Crystal & Space group & Case & Theory & Remark & Result \\
\hline
Bi2 Cs4 Mg1 & I4/mcm, #140 & - & ML-DFT-r2SCAN & - & modulus of elasticity in shear 4.79 GPa \\
Be1 C1 N2 Si2 & Cm, #8 & lithium-on-beryllium substitution & an ML model of the study of a defect (r2SCAN, against HSE06's band edges) & further charges may be stable & defect formation energy E_f (E_F at midgap, most favorable chemical potentials) 1.13 eV \\
P4/mmm MnGa(001) on P-43m Cu3VSe4(100) & - & - & ML-r2SCAN+rVV10 with HSE06 band edges & this method failed a lab check & electron Schottky barrier 0.60 eV \\
In3 Mg3 Sr1 & P2_1/m, #11 & - & ML-DFT-r2SCAN & - & resistivity ρ at 300 K 30.0 μΩ cm \\
Ir3 La2 P4 V1 & P-4m2, #115 & - & ML-DFT-r2SCAN & - & modulus of elasticity in shear 78 GPa \\
amorphous 48.1Ta2O5·26.7WO3·25.2GeO2 & - & - & ML-r2SCAN with HSE06's shift & a learned potential made the glass; this method failed a lab check & estimated Tauc gap 4.36 eV \\
BaPbTi2O6 & R3m & - & ML-DFT-r2SCAN & without LO-TO splitting & highest phonon wavenumber at q = 0 (without LO–TO splitting) 768 cm^-1 \\
tetragonal MnGa(001)/orthorhombic Fe3Al2Si4(010) interface & - & - & ML-r2SCAN+rVV10 & this method failed a lab check & work of separation per unit area 3.73 J/m2 \\
Fm-3m PbSe(100) on Pmmn CrSBr(001) & - & - & ML-r2SCAN+rVV10 & this method failed a lab check & work of separation per unit area 0.28 J/m2 \\
Zr6RuPd & I4/mmm & - & ML-DFT-r2SCAN & - & K_0 119 GPa \\
hexagonal MoC(10-11)/cubic InSb(110) interface & - & - & ML-r2SCAN+rVV10 & this method failed a lab check & work of separation per unit area 1.88 J/m2 \\
C6H6IN & P3_2, #145 & - & ML-r2SCAN+rVV10 & without LO-TO splitting & highest phonon wavenumber at q = 0 (without LO–TO splitting) 3237 cm^-1 \\
Mg2TaNbAs4O14 & P-1 & - & ML-r2SCAN+U & - & K_0 62 GPa \\
Ir2TeS3 & Pnma & temperature: 300 & ML-r2SCAN+rVV10 & - & directionally averaged lattice thermal conductivity κ_l at room temperature for a monoisotopic composition (Peierls–Boltzmann equation, r2SCAN) 15.1 W m-1 K-1 \\
P63/mmc ScTe(10-10) on P4/ncc Sr3SiO5(101) & - & - & ML-r2SCAN+rVV10 & this method failed a lab check & work of separation per unit area 0.99 J/m2 \\
Ba1 Mn16 Sb16 Sr7 & P3, #143 & - & ML-DFT-HSE06 & - & clamped-ion dielectric permittivity ε(∞) 10.4 \\